{"formula": "Na4MgAu2TiS8", "sg": "C2/m", "xc": "ML-HSE", "predicted energy gap [eV]": 1.52}
{"formula": "Mg2Ca4Cl6O3", "sg": "Pm", "xc": "ML-r²SCAN", "static relative permittivity": 10.5}
{"formula": "indium nitride/Al0.25Ga0.75As0.25Sb0.75 heterojunction on ZnTe(001)", "xc": "ML-HSE06 + spin-orbit coupling", "remark": "this method failed a lab check", "VBO (InN − Al0.25Ga0.75As0.25Sb0.75) [eV]": -0.59}
{"formula": "F-43m AlP(110) on Pnma Sb2Se3(100)", "xc": "ML-r²SCAN+rVV10", "remark": "this method failed a lab check", "work of separation W_sep [J/m2]": 0.43}
{"formula": "WGa3N5", "sg": "Pnma", "xc": "ML-r²SCAN", "E_form [eV atom⁻¹]": -0.38}
{"formula": "a-Ge–Nb–O (21.2 at.% Ge, 10.4 at.% Nb and 68.4 at.% O)", "xc": "ML-r²SCAN", "remark": "a learned potential made the glass", "dielectric constant κ (static)": 9.0}
{"formula": "In16Se7 (110)", "sg": "I-43m", "xc": "ML-RPBE", "energy of adsorption of CO (GGA-RPBE) [eV]": -0.10}
{"formula": "NOF3", "sg": "P6_3mc", "xc": "ML-HSE", "predicted energy gap [eV]": 8.02}
{"formula": "Cr(110) on TiO2-ended SrTiO3(001) (cubic perovskite structure)", "xc": "ML-r²SCAN+rVV10 with HSE06 band edges", "electron Schottky barrier [eV]": 0.00}
{"formula": "Ni23Pt19", "sg": "Cmmm", "xc": "ML-r²SCAN", "predicted energy gap [eV]": 0.00}
{"formula": "amorphous Si88Ta12 oxynitride with 27% N", "xc": "ML-r²SCAN", "remark": "a learned potential made the glass", "formation energy per atom [eV atom⁻¹]": -2.30}
{"formula": "CuYTe2", "sg": "P3m1", "case": "As_{Te} center, in the growth that favours it most", "xc": "ML-r²SCAN+rVV10 with HSE06 band edges", "remark": "further charges may be stable", "defect formation energy at mid-gap [eV]": 0.30}